Output of a DFT surrogate for materials that may not exist:

## amorphous Hf35Zr34Ni31 oxynitride with 33% N
ML-r2SCAN+rVV10 results
remark: a learned potential made the glass
formation energy: -2.6 eV/atom

## Cd₄NiSe₅ in P-1, T = 300 K
ML-r2SCAN+rVV10 results
isotopically pure lattice thermal conductivity: 1.5 W/(m K)

## potassium tetrachloroplumbate(II) in Pbam
ML-HSE06 results
predicted band gap: 4.5 eV

## zirconium germanate in I4₁/amd, (100) face
an ML model of the study of adsorption in HSE06 (starting from r2SCAN's structures) results
adsorption energy of NH3 by HSE06: -1.1 eV

## crystalline AgTi/Al₂O₃
ML-r²SCAN results
remark: a learned potential made the glass
unrelaxed work of separation: 2.4 J/m²

## Zn₂HgO₃ in R-3m, Cl substitutional on O
ML-HSE06 results
remark: further charges may be stable
transition level above valence band (+1/0): 1.8 eV

## C₁₂H₈N₄O₉ in P-1
ML-r2SCAN+rVV10 results
hole mass: 10 m_e

## CaSn(BO3)2 in R-3, neutral Ca vacancy, Ca-rich
ML-r²SCAN results
formation energy: 12.3 eV

## β-Al1.25In0.25Ga0.5O3/β-Al0.25Ga1.75O3 on β-Al0.75In0.25GaO3(−201)
an ML model of a dielectric-dependent hybrid + SOC results
remark: this method failed a lab check
hole barrier from the first layer into the second: -0.1 eV

## ordered Ba₀.₅Sr₁.₅GaNbO₆ in P4₂/mcm, F substitutional on O, at the allowed chemical potentials that minimize its formation energy
ML-r2SCAN with HSE06 band edges results
remark: further charges may be stable
formation energy with Fermi level in mid gap: -0.2 eV

## P42/nmc ZrO2(101) on Pm-3m ScPt3(111)
ML-r2SCAN+rVV10 results
remark: this method failed a lab check
work of separation: 2.1 J/m²

## K(MoO₂)₂(C₂O₄)₂(OH)·2H₂O in P2₁/m
ML-r2SCAN+U results
hole mass: 11 m_e

## CsCaIrCl6 in P312
ML-r2SCAN+rVV10 results
electron effective mass: 8 m_e

## Cmcm Zr3AlN(001) on Cmcm YSi(010)
ML-r2SCAN+rVV10 results
remark: this method failed a lab check
work of separation: 2.1 J/m²

## BaCsH₃ in Pm-3m, (210) face
ML-r²SCAN results
surface energy: 0.3 J/m2

## Sc₃In in contact with In₂AsP (110)
ML-r²SCAN results
interface energy: -1.8 J/m²

## beta-beryllium oxide, Ag substitutional on Be
ML-HSE06 results
remark: further charges may be stable
transition level above valence band (0/-1): 3.0 eV

## Cd2In4O2SeS4Cl2 in Pm
ML-r2SCAN+rVV10 results
shear modulus: 16 GPa

## Al4Ga2Hg10Te11Se8 in Pc
ML-r2SCAN+rVV10 results
shear modulus: 15 GPa

## AuAcAsH in P3m1
ML-r²SCAN results
hole mass: 0.23 m_e

## amorphous Sn/Hf-doped Ga₂O₃ (11 cation % Sn and 10 cation % Hf)
ML-r²SCAN results
remark: a learned potential made the glass
static dielectric constant: 13

## crystalline Ta₃Ni/HfO₂
ML-r²SCAN results
remark: a learned potential made the glass
unrelaxed work of separation: 3.5 J/m²

## Y5CoTe4 in I4/m
ML-r2SCAN, from the Fermi surface results
mean plasma frequency: 1.1 eV

## monolayer Bi2Se3 on Ag(100)
ML-r2SCAN+rVV10 with HSE06 band edges results
remark: this method failed a lab check
electron barrier: -0.9 eV

## C2/m NbSb2(10-1) on Pnma SnSe(100)
ML-r2SCAN+rVV10 with HSE06 band edges results
remark: this method failed a lab check
electron barrier: 0.8 eV

## In₀.₇₅Al₀.₂₅As–In₀.₃₇₅Ga₀.₆₂₅Sb heterointerface (substrate: InAs(110))
ML-HSE06 + SOC results
remark: this method failed a lab check
electron barrier from the first layer into the second: 0.6 eV

## amorphous Hf76Y24 oxide
ML-r2SCAN+rVV10 results
remark: a learned potential made the glass
Young's modulus: 141 GPa

## a-Ge₃₇.₅O₃₇.₅N₂₅
an ML model of a learned potential results
density: 3.9 g/cm³

## Mo₆AgI₆ homobilayer
ML-r2SCAN+rVV10 results
remark: this method failed a lab check
work of separation: 0.27 J/m²

## Zr₃N₄ (101) (Pnma)/Si₃N₄ (10-10) (P6₃/m), fit 3
ML-r2SCAN+rVV10 results
remark: this method failed a lab check
work of separation: 2.8 J/m²

## TaZnLiO₄ in Imma
ML-r²SCAN results
bulk modulus: 126 GPa

## ReZn₈Al₉Be₇Hf₃N₂₉ in P1
ML-r²SCAN results
formation energy: -0.9 eV/atom